Values estimated by a neural network for materials that may not exist (not simulated directly).

compound & space group & system & functional & remark & result \\
\hline
TlPbCuGeO$_4$ & P2$_1$/c, monoclinic & - & ML-r2SCAN+U and HSE06 & - & static dielectric constant 15.2 \\
MgCdTe$_2$ & R3m, rhombohedral & holmium substituting for cadmium (HoCd), defect formation energy minimized over growth conditions & ML-r2SCAN+rVV10 with HSE06 band edges & further charges may be stable & formation energy with Fermi level in mid gap 0.97 eV \\